Ni₂Ge contact on β-Ga₂O₃(2̄01) by ML-DFT-r2SCAN -> interface energy 1.6 J/m²
Ta on InGaP2(001) by ML-DFT-r2SCAN -> interface energy -0.4 J/m²
NbB₂ contact on InAs(100) by ML-DFT-r2SCAN -> interface energy 1.4 J/m²
PdGa contact on AlN(101̄0) by ML-DFT-r2SCAN -> interface energy 2.1 J/m²
BeAu contact on Si(100) by ML-DFT-r2SCAN -> interface energy 0.9 J/m²
PdZn on O-terminated diamond(001) by ML-DFT-r2SCAN -> interface energy -1.2 J/m²
Cr on BeTe(110) by ML-DFT-r2SCAN -> interface energy 2.0 J/m²
Ta₃B₄ contact on Cd₂SeTe(110) by ML-DFT-r2SCAN -> interface energy 1.7 J/m²
YB12 on GaN(0001) by ML-DFT-r2SCAN -> interface energy 0.6 J/m²
TaPd3 on CdS(0001) by ML-DFT-r2SCAN -> interface energy 0.8 J/m²
Mg₂Cu contact on F-terminated diamond(111) by ML-DFT-r2SCAN -> interface energy -5.0 J/m²
NbSi₂ contact on InAlP₂(001) by ML-DFT-r2SCAN -> interface energy 1.3 J/m²
ScGa3 on GaP(110) by ML-DFT-r2SCAN -> interface energy 0.6 J/m²
Lu₅Si₃ contact on AlGaN₂(0001) by ML-DFT-r2SCAN -> interface energy -0.2 J/m²
Eu contact on AlSb(001) by ML-DFT-r2SCAN -> interface energy -2.6 J/m²
Cd contact on SiGe(110) by ML-DFT-r2SCAN -> interface energy 0.8 J/m²